Machine-learning estimates for known or invented materials

CaCu2Al (P6_3/mmc); ML-r2SCAN meta-GGA; formation energy: -0.3 eV per atom
KNaTe (Pnma), Ca-on-K substitution; ML-r2SCAN+rVV10 with HSE06 band edges (remark: further charges may be stable); (+1/0) level relative to the valence band maximum: 2.9 eV
Tl5PdTiO2 (P4/mmm); ML-HSE06 hybrid DFT; predicted energy band gap: 0.0 eV
largely disordered IrSr on amorphous Al2O3 with 4.5 O/nm² between them; ML-r2SCAN meta-GGA (remark: a learned potential made the glass; this method failed a lab check); effective metal work function: 3.3 eV
SrNi2Ge3 (P6/mmm), neutral Sr vacancy, Sr-rich; ML-r2SCAN meta-GGA; energy of formation: 3.0 eV
amorphous (HfO2)0.4(MgO)0.38(SiO2)0.22; ML-r2SCAN with HSE06's shift (remark: a learned potential made the glass; this method failed a lab check); predicted E_Tauc: 5.8 eV
K2Pt3Se4 (Fmmm); ML-r2SCAN+rVV10; formation energy: -0.8 eV per atom
Zr4Sc3Si2Ge3Bi3(102) surface (I-4); ML-r2SCAN+rVV10; work function Φ: 4.1 eV
TiEu4Mg3N6 (Im-3m), neutral N vacancy, N-rich; ML-r2SCAN meta-GGA; energy of formation: 3.2 eV
Zn2CdO2Cl2 (C2/m), at 300 K; ML-r2SCAN+rVV10; lattice contribution to thermal conductivity in the isotopically pure limit: 3 W/(m K)
ScCu4P2(211) surface (P4_2/mnm); ML-r2SCAN meta-GGA; E_ads of H2O (r2SCAN): -0.9 eV
Be3Al4ZnB4S16(110) surface (P4mm); ML-r2SCAN+rVV10; ionization potential (IP): 6.0 eV
CaLuCuSe3(011) surface (Cmcm), from the bulk band edges; ML-r2SCAN meta-GGA; ionization potential (IP): 5.5 eV
amorphous Nb0.93B0.07O1.266N0.776; ML-r2SCAN meta-GGA (remark: a learned potential made the glass); static relative permittivity: 29
K2Zn3SnP4 (Pmn2_1); ML-r2SCAN+rVV10; formation energy: -0.4 eV per atom
La10Se19 (P42/n), As on Se's site; ML-r2SCAN+rVV10 with HSE06 band edges (remark: further charges may be stable); (+1/0) level relative to the valence band maximum: 0.1 eV
SrCd (C2/c), (31-3) surface; ML-DFT-LDA; work function Φ: 3.0 eV
La6SmUAgBi2O11(2-30) surface (P-1); ML-r2SCAN meta-GGA (remark: 4f levels left out); ionization potential (IP): 2.8 eV
NiFe2(SeO3)4 (P1); ML-r2SCAN+U; formation energy: -1.2 eV per atom
Hf3VZn3Si3Ir2 (Cmcm); ML-r2SCAN meta-GGA; bare plasma frequency ωpl: 2.2 eV
cubic Ti3AlN(100)/hexagonal Na3Sb(10-11) interface; ML-r2SCAN+rVV10 with HSE06 band edges (remark: this method failed a lab check); n-type SBH: -0.3 eV
Hf(0001) on top of YVO4(110); ML-r2SCAN+rVV10 with HSE06 band edges; n-type SBH: 0.3 eV
amorphous SiO2/HfO2 gate stack with 75% B–25% Eu oxide dipole layer; ML-r2SCAN meta-GGA (remark: a learned potential made the glass; this method failed a lab check; the HfO2 is largely crystalline); threshold voltage shift: -0.27 V
InRuO4 (P21212), (001) surface; ML-r2SCAN meta-GGA; ionization potential (IP): 6.3 eV
IrO2(110)/single-layer MoSi2N4 contact; ML-r2SCAN+rVV10; unrelaxed work of separation W_sep: 0.5 J m⁻²
α-Ga2O3(0001)–CrB interface; ML-r2SCAN meta-GGA; γ_int: 1.3 J m⁻²
TiFeRuSn(110) surface (F-43m); ML-r2SCAN meta-GGA; work function Φ: 4.4 eV
C7H5CuN6S (P2_1/c); ML-r2SCAN+rVV10 (remark: without LO-TO splitting); highest optical phonon frequency at Γ: 3194 cm⁻¹
cubic Cu(100)/cubic K2SnCl6(100) interface, coincidence cell 2; ML-r2SCAN+rVV10 with HSE06 band edges (remark: this method failed a lab check); n-type SBH: 0.5 eV
H9Si3N (P-1); ML-HSE06 hybrid DFT; predicted energy band gap: 5.4 eV
Tl3Te3AuO3 (Amm2); ML-DFT (PBEsol); predicted energy band gap: 0.1 eV
Mn4BSi2 (I4/mmm); ML-r2SCAN meta-GGA; bare plasma frequency ωpl: 2.9 eV